Machine-learning estimates, not calculations

surrogate HSE06 run on hexagonal lanthanum sesquioxide, nearest-neighbor Sr_La–C_O pair finished: pair binding energy (energy released on pairing) for EF at midgap = 0.87 eV
ML-HSE06 run on zinc-blende ZnS, nearest-neighbor V_S–Y_Zn pair finished: pair binding energy (energy released on pairing) for Y_Zn⁺ + V_S²⁻ → (Y_Zn-V_S)⁻ = 2.18 eV